Estimates for ideal, clean interfaces

Formula & Theory & Work of separation per unit area [J/m²] \\
\hline
LiTa3O8(110) (C2/c) with a silica(110) (I-42d) overlayer & surrogate r²SCAN+rVV10 & 1.36 \\